ML-r²SCAN+rVV10 predicts that K3LiSi4TeSe9 (Pna2_1) has a hole mass of 3.9 m_e.

ML-r2SCAN gives NbIr3 on Ga2AsSb(001) an interface energy of 1.13 J m⁻².

ML-r2SCAN gives RbLaPdO3 (C2/m) a heat of formation of -2.15 eV per atom.

ML-r²SCAN+rVV10 predicts that body-centered cubic W(110)/CaCu5-type ThIr5(0001) (remark: this method failed a lab check) has a work of separation per unit area of 6.35 J m⁻².

ML-r2SCAN gives Bi4CoAl7O18 (P2) a predicted VBM–CBM gap of 2.26 eV.

ML-r²SCAN+rVV10 gives GaS monolayer on an Ir(100) electrode an unrelaxed work of separation W_sep of 1.44 J m⁻².

ML-r²SCAN+rVV10 with HSE06 band edges predicts that Al(111) on MgSiN2(100) (β-NaFeO2 structure) has an n-type Schottky barrier of 2.68 eV.

ML-r²SCAN with HSE06 band edges predicts that a Ba-for-O substitution in Ti7SnO16 (P2_1/m) (remark: further charges may be stable) has a (+1/0) charge transition level above the VBM of 3.33 eV.

ML-r²SCAN+rVV10 gives monolayer MoSi2N4 on Td-MoTe2 an unrelaxed work of separation W_sep of 0.27 J m⁻².

ML-r2SCAN predicts that Rh2IrAl (Fm-3m) has a bulk modulus B of 262 GPa.

ML-r²SCAN+rVV10 with HSE06 band edges gives the tetragonal CaO2(001)/cubic SrF2(110) heterojunction a valence band offset of the film with respect to the substrate of 3.07 eV.

ML-r2SCAN gives amorphous Si84Sr10Mg6 oxide (remark: a learned potential made the glass) a static dielectric constant of 5.15.

ML-r2SCAN gives a largely disordered WY gate on HfO2 (remark: a learned potential made the glass; this method failed a lab check) an effective metal work function of 3.38 eV.

ML-r2SCAN predicts that amorphous SiO2/HfO2 with an oxide layer of 50% Dy and 50% Te (remark: a learned potential made the glass; this method failed a lab check; the HfO2 is largely crystalline) has a V_t shift of -0.483 V.

ML-r²SCAN+U+rVV10 predicts that PC2O4·2H2O (C2/c) (remark: without LO-TO splitting) has an ω_max(Γ) of 3472 1/cm.

ML-r²SCAN+rVV10 predicts that amorphous aluminum germanium strontium oxide (Al0.56Ge0.27Sr0.17O1.55) (remark: a learned potential made the glass) has a modulus of elasticity of 94 GPa.

ML-r2SCAN predicts that the a-SiO2/a-HfO2 interface with Sn–Zr oxide interlayer (cation ratio 75:25) (remark: a learned potential made the glass; this method failed a lab check; the HfO2 is largely crystalline) has a V_t shift of -0.057 V.

ML-r2SCAN predicts that Ag2CuZn (P4/mmm) has a bare plasma frequency ω_pl of 8.75 eV.

ML-r²SCAN+rVV10 with HSE06 band edges predicts that a film of fcc Cu(100) on tetragonal LaOCl(001) (remark: this method failed a lab check) has an n-type Schottky barrier of 1.53 eV.

ML-HSE06 predicts that ordered Zn0.5Cd0.5S (Pmc2_1) has an electronic contribution to the dielectric constant of 5.15.

ML-r2SCAN gives a largely disordered Hf3Cr gate on ZrO2 (remark: a learned potential made the glass) an unrelaxed work of separation of 4.68 J m⁻².

ML-r²SCAN+rVV10 predicts that Mg(NH2)Cl (Pmma) has an electron effective mass of 0.41 m_e.

ML-r²SCAN+U predicts that Ca8Mn5Ti3O24 (P4/mmm) (at 300 K) has a phonon thermal conductivity of the isotopically pure crystal of 5.4 W/m-K.

ML-HSE06 predicts that Bi3Mn4O12(IO3) (P312) has an electronic contribution to the dielectric constant of 6.09.

ML-r²SCAN with HSE06 band edges predicts that substitutional As in Ge (Fd-3m) (in the growth that favours it most) (remark: further charges may be stable) has a formation energy (E_F = E_g/2) of 0.43 eV.

ML-r²SCAN+rVV10 gives monolayer MoSi2N4 on TiN(100) an unrelaxed work of separation W_sep of 0.53 J m⁻².

ML-r2SCAN gives a Sn3Au gate on SiO2 (remark: a learned potential made the glass) an unrelaxed work of separation of 0.05 J m⁻².

ML-r²SCAN+rVV10 predicts that BaSiSe2S (Pnma) has an elastic shear modulus of 18.1 GPa.

ML-r2SCAN predicts that a pair of Ir_Si and Si_Ir antisite defects in Si10Ir3Pt9 (Pmmn) (charge: 0) has a total energy change on exchanging the positions of two nearby atoms of 1.84 eV.

ML-r2SCAN predicts that the (101) surface of Ga2SbAs (I-42d) has an IP of 4.81 eV.

ML-r2SCAN predicts that NiZn2Ga (P6_3/mmc) has a bulk modulus B of 124 GPa.

ML-r²SCAN with HSE06 band edges predicts that a film of YPt2 on GaAs(001) (remark: this method failed a lab check) has an n-type Schottky barrier of 0.38 eV.